Estimates from a network trained on simulations for possibly hypothetical materials (not simulated directly):

## Ca₂Mg₁₄Cu₅Pd₃ in I2₁2₁2₁, No. 24
ML-r²SCAN results
resistivity times mean free path along worst axis: 17.5 ×10⁻¹⁶ Ω m²

## Sr₈PdAu₂ in C2/m, No. 12
ML-r²SCAN results
universal anisotropy index: 0.71

## rubidium indium diphosphate (RbInP₂O₇) in P2₁/c, No. 14
ML-r²SCAN + spin-orbit coupling results
valence spin splitting: 0.00 meV

## NbV₂O₇ in Pa-3, No. 205
ML-r²SCAN results
states at Fermi level: 0.308 per eV per atom

## Ni2SnSe in Pmma
ML-r²SCAN+rVV10 results
volume: 16.5 Å³ per atom

## Ca₆La₅Ta₃Tl₂Ge₉Pt₁₂ in Amm2, No. 38
ML-r²SCAN results
elastic constant (C66): 49.8 GPa

## Mg₃In₂Ga₄ in C2/c, No. 15
ML-r²SCAN results
lowest plasma frequency: 5.18 eV

## AgZn₂GaSe₄ in Pc, No. 7
ML-r²SCAN+rVV10 results
widest phonon gap: 9 cm-1